Neural-network predictions for materials that may not exist (not simulated directly)

When Li on Cd's site in CdInAsS (space group R3m) is calculated with ML-DD-RSH-CAM (remark: further charges may be stable), the (0/-) acceptor level above the valence band is 0.0 eV.
We ran ML-r2SCAN on amorphous ZrO<sub>2</sub> with a crystalline Nb<sub>3</sub>Ir metal gate (remark: a learned potential made the glass) and found that its work of separation W<sub>sep</sub> without relaxation is 3.6 J m-2.
When the BaSn<sub>x</sub>Ti<sub>1−x</sub>O<sub>3</sub> (x = 0.25)–PbHfO<sub>3</sub> heterointerface (substrate: KTaO<sub>3</sub>(001)) is calculated with an ML model of a dielectric-dependent hybrid+SOC (remark: this method failed a lab check), the ΔE<sub>v</sub> (first layer relative to the second layer) is -0.8 eV.
When the dilute limit of Hf doping in body-centered cubic molybdenum is calculated with ML-r2SCAN, the enthalpy of solution from the pure element is -0.5 eV.
When a-W–P–N (62 at.% W, 19 at.% P and 19 at.% N) is calculated with ML-r2SCAN (remark: a learned potential made the glass), the mass density (ρ) is 14.5 g/cm³.
We ran ML-r2SCAN+rVV10 on a-In–As–Te (43 at.% In, 14 at.% As and 43 at.% Te) (remark: a learned potential made the glass) and found that its elastic modulus (E) is 32 GPa.
We ran ML-r2SCAN on a (111)-oriented surface of V<sub>3</sub>Ti (space group No. 221) and found that its r2SCAN E<sub>ad</sub>(NH<sub>3</sub>) is -1.3 eV.
When CuSbMg (space group No. 52) is calculated with ML-r2SCAN+rVV10 (remark: without LO-TO splitting), the top zone-centre optical mode is 255 1/cm.
When orthorhombic Y<sub>3</sub>TaO<sub>7</sub>(110) grown on orthorhombic FeP<sub>2</sub>(010) is calculated with ML-r2SCAN+rVV10 with HSE06 band edges, the ΔE<sub>v</sub> (film relative to the substrate) is -2.5 eV.
We ran ML-r2SCAN with HSE06's shift on a-Sb–Se (61 at.% Sb and 39 at.% Se) (remark: a learned potential made the glass; this method failed a lab check) and found that its estimated Tauc-plot optical bandgap is 0.5 eV.
We ran ML-r2SCAN+rVV10 on the (11-20) surface of ZnMnTe2 (space group R3m) and found that its IP is 5.5 eV.
When a (100)-oriented surface of NiFeF<sub>5</sub> (space group No. 15) is calculated with ML-r2SCAN+U, the γ<sub>surf</sub> is 0.5 J m-2.
We ran an ML model of a dielectric-dependent hybrid+SOC on the KTa<sub>x</sub>Nb<sub>1−x</sub>O<sub>3</sub> (x = 0.5)–K<sub>x</sub>Ag<sub>1−x</sub>NbO<sub>3</sub> (x = 0.5) heterointerface (substrate: SrSnO<sub>3</sub>(001)) (remark: this method failed a lab check) and found that its ΔE<sub>v</sub> (first layer relative to the second layer) is -0.3 eV.
When the In<sub>x</sub>Al<sub>1−x</sub>Sb (x = 0.5)–GaAs<sub>1−x</sub>Sb<sub>x</sub> (x = 0.75) heterointerface (substrate: InAs(110)) is calculated with ML-HSE06+SOC (remark: this method failed a lab check), the ΔE<sub>c</sub> (second layer relative to the first layer) is -0.6 eV.
When Te<sub>4</sub>H<sub>5</sub>O<sub>4</sub>ClS (space group No. 2) is calculated with ML-r2SCAN+rVV10, the hole effective mass is 2.5 mₑ.
When a Pd(111) coating on GaN(10−10) (wurtzite type) is calculated with ML-r2SCAN+rVV10 with HSE06 band edges, the φ<sub>Bn</sub> is 1.8 eV.
When Hf<sub>2</sub>ThS<sub>3</sub> (space group No. 164) is calculated with ML-r2SCAN, the heat of formation is -1.7 eV atom⁻¹.
When B<sub>12</sub>H<sub>8</sub>MgN<sub>2</sub>O<sub>4</sub> (space group No. 2) is calculated with ML-r2SCAN+rVV10 (remark: without LO-TO splitting), the top zone-centre optical mode is 3000 1/cm.
When C13H17BO3 (space group P213) is calculated with ML-r2SCAN+rVV10, the κ<sub>L</sub> (avg., isotopically pure, 300 K, r2SCAN-BTE) is 1.0 W m-1 K-1.
When a Se-for-Sb substitution in stibiocolumbite (NbSbO<sub>4</sub>) (defect formation energy minimized over growth conditions) is calculated with ML-r2SCAN with HSE06 band edges (remark: further charges may be stable), the defect formation energy with E<sub>F</sub> halfway between the VBM and CBM is 1.0 eV.
We ran ML-r2SCAN on TiV2O6 (space group P-1) (at 300 K) and found that its κ<sub>L</sub> (isotopically pure) is 9 W m-1 K-1.
When a (100)-oriented surface of Sr<sub>3</sub>SiP<sub>4</sub> (space group No. 62) is calculated with ML-r2SCAN, the γ<sub>surf</sub> is 0.6 J m-2.
We ran an ML model of a learned potential on a-Al-Sr-Ta-O-N (cation ratio Al:Sr:Ta = 51:37:12, N/(N+O) = 0.14) and found that its mass density (ρ) is 4.2 g/cm³.
We ran ML-r2SCAN+rVV10 with HSE06 band edges on orthorhombic SiS<sub>2</sub>(010) grown on cubic AlP(110) and found that its ΔE<sub>v</sub> (film relative to the substrate) is -0.8 eV.